ML estimates

Ga2PtY [I4/mmm] / ML-r2SCAN / reflectance (633 nm) 61.5 %
AlAg2Sb [P4/mmm] / ML-r2SCAN / reflectance (633 nm) 67.5 %
CaPdCu [Imma] / ML-r2SCAN / reflectance (633 nm) 62.7 %
IrBa2Li [R3m] / ML-r2SCAN / reflectance (633 nm) 41.9 %
Ba3Al11Ga6Au6 [R-3m] / ML-r2SCAN / reflectance (633 nm) 57.8 %
ErMo2Al4 [I4/mmm] / ML-r2SCAN / reflectance (633 nm) 49.8 %
Ga5ZnCo6 [Cmmm] / ML-r2SCAN / reflectance (633 nm) 51.8 %
CuAu4Zn2Ge [R-3m] / ML-r2SCAN / reflectance (633 nm) 74.9 %
Mn3TiB2 [P6/mmm] / ML-r2SCAN / reflectance (633 nm) 54.2 %
Zr2SbGe [R3m] / ML-r2SCAN / reflectance (633 nm) 48.4 %
Zn3Au5Cu [P63/mcm] / ML-r2SCAN / reflectance (633 nm) 83.5 %
Al5Ga4Ca2 [Immm] / ML-r2SCAN / reflectance (633 nm) 64.7 %
SnMnBa2Te5 [P-6m2] / ML-r2SCAN+rVV10 / reflectance (633 nm) 27.0 %
Sr2Fe3B3Ir16 [Im-3] / ML-r2SCAN / reflectance (633 nm) 64.8 %
VPd4Sc3 [R-3m] / ML-r2SCAN / reflectance (633 nm) 53.7 %
Zn4Mg3Ba2 [Cmce] / ML-r2SCAN / reflectance (633 nm) 68.1 %
Mg2RhY2 [C2/c] / ML-r2SCAN / reflectance (633 nm) 55.0 %
Al3RhY2LaSi2 [Amm2] / ML-r2SCAN / reflectance (633 nm) 50.8 %
ZnRh2Y [P4/mmm] / ML-r2SCAN / reflectance (633 nm) 52.3 %
LaZr2Cu [P4mm] / ML-r2SCAN / reflectance (633 nm) 64.6 %
Hf5Co2Y [Immm] / ML-r2SCAN / reflectance (633 nm) 53.7 %
Al5Ag5Sr2 [Amm2] / ML-r2SCAN / reflectance (633 nm) 58.3 %
AuAgCa2Sb2 [Pm] / ML-r2SCAN+rVV10 / reflectance (633 nm) 48.7 %
Ag2Ir4B3 [Amm2] / ML-r2SCAN / reflectance (633 nm) 48.7 %